Surrogate-model predictions

formula & theory & work of separation per unit area [J m-2] \\
\hline
BaNbO$_{3}$(111)/Ti$_{3}$InN(100) interface & ML-estimated r2SCAN+rVV10 & 2.28 \\
LaOS(111)/PbBr$_{2}$(001) interface & ML-estimated r2SCAN+rVV10 & 0.5 \\